Learned estimates of DFT results for real and hypothetical materials (not calculations).

formula & symmetry & case & functional & remark & result \\
\hline
LiInP2O6 & C2/c & - & ML-r2SCAN+rVV10 & - & effective mass of a hole (m*$_h$) 4 m_0 \\
CaCoF5 & C2/m & (001) surface, from the bulk band edges & ML-r2SCAN+U & - & VBM depth below vacuum 9.1 eV \\
CuScSe$_2$ & P3m1, no. 156 & temperature: 300 & ML-r2SCAN & - & r2SCAN-BTE orientationally averaged lattice thermal conductivity at 300 K in the isotopically pure limit 3 W m⁻¹ K⁻¹ \\
ZrSiO4 & I41/a & V on Zr's site & ML-r2SCAN with HSE06 band edges & further charges may be stable & (−/0) level relative to the valence band maximum 2.8 eV \\